# Properties predicted by machine learning for known or invented materials (not first-principles results)

With ML-r²SCAN+rVV10, we obtain for monolayer WSi2N4 on Ti2CCl2 a unrelaxed work of separation of 0.3 J/m².
Calculations on a-Si<sub>0.78</sub>Ge<sub>0.22</sub>O<sub>1.48</sub>N<sub>0.35</sub> with ML-r²SCAN+rVV10 (remark: a learned potential made the glass) yield a formation energy of -2.3 eV/atom.
Calculations on LiF(100) (Fm-3m)/HfO<sub>2</sub>(11-1) (P2<sub>1</sub>/c) with ML-r²SCAN+rVV10 with HSE06 band edges yield a valence offset (film less substrate) of -2.9 eV.
Calculations on KC<sub>4</sub>H<sub>4</sub>O<sub>5</sub>N<sub>2</sub>AsF·H<sub>2</sub>O (space group P-1) with ML-GW (G0W0 from r²SCAN) yield an estimated band gap of 6.8 eV.
With ML-r²SCAN+U, we obtain for CoPdO<sub>3</sub> (space group R3c) an energy of formation of -0.8 eV per atom.
Calculations on amorphous Zr59Al22Ba19 oxynitride with 29% N with ML-r²SCAN with HSE06's shift (remark: a learned potential made the glass; this method failed a lab check) yield an estimated Tauc gap of 3.6 eV.
Calculations on an isolated La impurity in body-centered cubic Nb with ML-r2SCAN yield a heat of solution from its element of 2.0 eV.
Calculations on AgZnAcTe<sub>3</sub> (space group Cm) with ML-r²SCAN+rVV10 yield a mean electron mass of 0.4 electron masses.
With ML-r2SCAN, we obtain for ZnSb2 (space group P41212) a shear modulus of 24 GPa.
With ML-RPBE, we obtain for Zr<sub>4</sub>Fe<sub>4</sub>Si<sub>7</sub>(100) (space group I4/mmm) an adsorption energy of N by RPBE of -1.9 eV.
Calculations on amorphous Si48K39C13 oxide with ML-r2SCAN (remark: a learned potential made the glass) yield a static dielectric constant of 5.8.
With ML-r2SCAN, we obtain for a-Al<sub>2</sub>O<sub>3</sub>–SiO<sub>2</sub>–Y<sub>2</sub>O<sub>3</sub> (35.3 mol% Al<sub>2</sub>O<sub>3</sub>, 49.6 mol% SiO<sub>2</sub>, 15 mol% Y<sub>2</sub>O<sub>3</sub>) (remark: a learned potential made the glass) a static dielectric constant of 8.